ML estimates for materials that may not exist (not calculations):

According to ML-r2SCAN with HSE06's shift, glassy Se0.36As0.35Ge0.17In0.12 (remark: a learned potential made the glass; this method failed a lab check) has a predicted Tauc gap energy ET of 0.9 eV.
At the ML-r2SCAN+U level, Ca3BaTi2O8 (space group P1) shows an E_form of -3.4 eV/atom.